Values estimated by a neural network for real and hypothetical materials (not calculations).

Calculations on Ho on Zn's site in Zn4InAsTe4 (P1) with an ML model of the study of a defect (r2SCAN+rVV10, against HSE06's band edges, with one trapped carrier's self-interaction removed) (remark: further charges may be stable) yield a defect's formation energy in mid-gap, under the growth that favours it of 1.7 eV.

With ML-r2SCAN+rVV10 with HSE06 band edges, we obtain for Re(0001) deposited on shcherbinaite-type V2O5(001) an electron barrier of 0.5 eV.

Calculations on the PbTixGe1−xO3 (x = 0.25)/LaAlxSc1−xO3 (x = 0.5) heterojunction on a (001) SrHfO3 substrate with an ML model of a dielectric-dependent hybrid with spin–orbit coupling (remark: this method failed a lab check) yield an electron barrier from the first layer into the second of 2.8 eV.

With ML-DFT (r2SCAN), we obtain for CoAlB4 (Pmmn) an energy of formation of -0.1 eV/atom.

With ML-r2SCAN+rVV10 with HSE06 band edges, we obtain for ML BiOCl on an Au(110) electrode (remark: this method failed a lab check) an electron barrier of -0.1 eV.

Calculations on Ni3Ta5 (#65) with ML-DFT (r2SCAN) yield an energy of formation of -0.1 eV/atom.

With ML-r2SCAN with HSE06's shift, we obtain for boron titanium niobium oxide glass (Ti/(B+Ti+Nb) = 0.38, Nb/(B+Ti+Nb) = 0.2) (remark: a learned potential made the glass; this method failed a lab check) an estimated Tauc gap of 4.2 eV.

Calculations on RbVF6 (R-3m) with ML-DFT (r2SCAN) yield a mean electron mass of 19 m_e.

With ML-r2SCAN+rVV10 with HSE06 band edges, we obtain for I4/m Nb5Te4(110) on Cmc21 SrBi2Ta2O9(100) (remark: this method failed a lab check) an electron barrier of 0.5 eV.

Calculations on cubic SrTl(100) on cubic BaO(100) with ML-r2SCAN+rVV10 with HSE06 band edges (remark: this method failed a lab check) yield an electron barrier of 0.9 eV.

With ML-r2SCAN+rVV10, we obtain for C12H9Cl4NO2 (#2) (remark: without LO-TO splitting) a top optical phonon of 3141 cm-1.

Calculations on ML MoSi2N4 on a TaC(100) electrode with ML-r2SCAN+rVV10 with HSE06 band edges (remark: this method failed a lab check) yield an electron barrier of 0.0 eV.

With ML-hybrid DFT (HSE06), we obtain for SnLa2Ti4O12 (#38) an energy of formation of -3.1 eV/atom.

With ML-DFT (r2SCAN), we obtain for La3EuO4Cl4 (#25) a hole mass of 4 m_e.

Calculations on a neutral vanadium vacancy (Vac_V) in strontium metavanadate (#21) (V-rich) with ML-DFT (r2SCAN) yield a defect formation energy of 11.6 eV.

With ML-r2SCAN+rVV10, we obtain for the (100) surface of Ta3Sn (Pm-3n) a work function of 4.1 eV.

Calculations on the tetragonal AlGaAs2(100) [zincblende (110)]/rhombohedral Ba3W2O9(01-12) interface with ML-r2SCAN+rVV10 (remark: this method failed a lab check) yield a work of separation of 0.8 J/m².

Calculations on aluminum potassium silicon calcium oxide glass (K/(Al+K+Si+Ca) = 0.27, Si/(Al+K+Si+Ca) = 0.19, Ca/(Al+K+Si+Ca) = 0.11) with ML-r2SCAN+rVV10 (remark: a learned potential made the glass) yield a Young's modulus of 60 GPa.

With ML-r2SCAN+U, we obtain for the (001) surface of MnV2O6 (P-1) (from the bulk band edges) an ionization energy of 6.2 eV.

With ML-DFT (r2SCAN), we obtain for Ru7PoO16 (110) (#3) a surface energy of 1.2 J/m2.

With ML-r2SCAN+rVV10, we obtain for amorphous Co58Ta42 at 1.910 g/cm³ (remark: a learned potential made the glass) a formation energy of 0.1 eV/atom.

With ML-RPBE, we obtain for InBi6TePtS (122) (#38) an adsorption energy of H by RPBE of 0.1 eV.

Calculations on SrLa3Au2 (#26) with ML-DFT (r2SCAN) yield a plasma frequency of 2.1 eV.

With ML-DFT (r2SCAN), we obtain for Cd16O3S13 (#115) an estimated band gap of 0.9 eV.